Values estimated by a neural network for materials that may not exist

We ran ML-DFT-r2SCAN on orthorhombic Y$_{8}$HfMnZn$_{2}$ (Pmmm) and found that its cohesive energy per atom with spin-orbit coupling (SOC) is 3.78 eV/atom.

We ran ML-r²SCAN+U on Co2As2O7 (Cm) and found that its mean polar LO phonon energy is 56.1 meV.

When Er2Fe4Mn3B6 (R-3m) is calculated with ML-DFT-r2SCAN (remark: 4f moments left out), the saturation magnetic polarisation J$_{s}$ is 0.657 T.

We ran ML-DFT-r2SCAN on orthorhombic CaScO(BO$_{3}$) (Pnma) (at 300 kelvin) and found that its median phonon mean free path for heat conduction is 11.8 nm.

We ran ML-DFT-r2SCAN on monoclinic La$_{2}$Ce$_{4}$O$_{11}$ (P2$_{1}$/c) and found that its predicted volume deformation potential of the minimum direct band gap is -1.40 eV.

We ran ML-r²SCAN+rVV10 shifted to the HSE06 gap on tetragonal CaSb$_{3}$O$_{4}$I$_{3}$ (I4mm) and found that its 589 nm absorption coefficient due to k-conserving transitions is 2.0 per μm.

When monoclinic NaMnO$_{2}$ (P2$_{1}$/c) is calculated with ML-r²SCAN+U, the θ$_{D}$ is 566 K.

We ran ML-DFT-r2SCAN on Ba2InRuO6 (Fm-3m) (at 300 K) and found that its median relaxation time τ of the heat carriers is 6.6 ps.